a Ti$_3$Se$_4$(10$\bar{1}$0) contact on Cu$_2$CdSiTe$_4$(110) was studied in ML-r2SCAN+rVV10 with HSE06 band edges (remark: this method failed a lab check), where its barrier height Φ$_{Bn}$ equals 0.50 eV.

Within ML-r2SCAN+rVV10, amorphous Si16Sn15Se69 (remark: a learned potential made the glass) is found to have a mass density of 4.17 g/cm3.